Surrogate-model predictions

estimated HSE06 hybrid DFT gives Ge on Ga's site next to interstitial C in wurtzite GaN (P63mc) a binding energy E_b (energy cost of separating the pair) for Ge_Ga (q = +1) + Cᵢ (q = 0) -> (Ge_Ga-Cᵢ) (q = +1) of 0.15 eV.